Surrogate-model predictions

NiAl(110) on ZrSiO4(100) (zircon structure) by ML-estimated r2SCAN+rVV10 (remark: this method failed a lab check: a work of adhesion's change between two substrates) => interfacial cleavage energy 0.9 J m⁻²
PdCu₃(111) [Pm3̄m]/Cr(110) [Im3̄m] by ML-estimated r2SCAN+rVV10 => work of separation (WoS) 3.86 J m⁻²
Rh(001) on Pd2Si(10−11) (Fe2P structure) by ML-estimated r2SCAN+rVV10 (remark: this method has passed no lab check, and failed one on pairs that react) => interfacial cleavage energy 3.8 J m⁻²
Pa-3 CuS2(110) on I4/mmm ZrAl3(001) by ML-estimated r2SCAN+rVV10 => work of separation (WoS) 2.78 J m⁻²
ErAs(100) [Fm3̄m]/Co₂MnSi(110) [Fm3̄m] by ML-estimated r2SCAN+rVV10 => work of separation (WoS) 2.13 J m⁻²
Ta₅Ge₃(110) [I4/mcm]/PdHg(101) [P4/mmm] by ML-estimated r2SCAN+rVV10 => work of separation (WoS) 3.02 J m⁻²
SrSb₂O₆(101̄1) [P3̄1m]/KCl(110) [Fm3̄m] by ML-estimated r2SCAN+rVV10 => work of separation (WoS) 0.45 J m⁻²
TiN(001)/Y-terminated YB₂(0001) by ML-estimated r2SCAN+rVV10 (remark: this method has passed no lab check, and failed one on pairs that react) => interfacial cleavage energy 1.74 J m⁻²